These calculated values have been blurred a little, so none is exact.

Here the Schottky barrier height for electrons for the AlP(001)/TiGe₂ interface (remark: this method failed a lab check: a barrier's change between two contacts on one III–V crystal; this method failed a lab check: a barrier's change between two nitrides or other such compounds on Si or Ge) is given by approximate r2SCAN with HSE06 band edges as about 0.1 eV.
For Cr(110) on ThO2(110) (fluorite structure), the Schottky barrier height for electrons expected from approximate r2SCAN+rVV10 with HSE06 band edges is 1.58 eV.
The approximate r2SCAN+rVV10 with HSE06 band edges value of the Schottky barrier height for electrons for Pm-3m TiRu(110) on Fdd2 Au2O3(010) (remark: this method failed a lab check: a barrier's change between two metals on one substrate) is 0.70 eV.
Turning to α-In₂Se₃ monolayer (octahedral In down) on a Ru(101̄1) electrode (remark: the sheet didn't stay whole; this method failed a lab check: a barrier's change between two contacts, against spectra), the approximate r2SCAN+rVV10 with HSE06 band edges Schottky barrier height for electrons amounts to about -0.23 eV.
We report the approximate r2SCAN+rVV10 with HSE06 band edges Schottky barrier height for electrons for cubic YAg(110) on monoclinic Ba₂TiO₄(010) (remark: this method failed a lab check: a barrier's change between two metals on one substrate) as 2.1 eV.
Turning to the Ge(110)/LaPt₂ interface (remark: this method failed its lab check), the approximate r2SCAN with HSE06 band edges Schottky barrier height for electrons amounts to 1.01 eV.
We consider the Si(110)/LuSi interface, with segregated Pt (remark: this method failed its lab check), for which the approximate r2SCAN with HSE06 band edges Schottky barrier height for electrons is about 0.44 eV.
The table lists the approximate r2SCAN with HSE06 band edges Schottky barrier height for electrons for the ZnO(0001̄)/LaPd₃ interface (remark: this method failed its lab check) as about -0.16 eV.
The Schottky barrier height for electrons that approximate r2SCAN with HSE06 band edges assigns to TiAl on InGaAs2(001) (remark: this method failed a lab check: a barrier's change between two contacts on one III–V crystal; this method failed a lab check: a barrier's change between two nitrides or other such compounds on Si or Ge) is about -0.21 eV.
With the approximate r2SCAN with HSE06 band edges functional, the Schottky barrier height for electrons for the Si(110)/CoSi interface, with segregated Zr (remark: this method failed its lab check) works out to about 0.12 eV.
For the Re(0001)/Zr-terminated CaZrO₃(010) interface, approximate r2SCAN+rVV10 with HSE06 band edges gives the Schottky barrier height for electrons as about 2.3 eV.
Note that the approximate r2SCAN+rVV10 with HSE06 band edges Schottky barrier height for electrons for Cu(111) on YPO4(100) (zircon structure) is 3.73 eV.
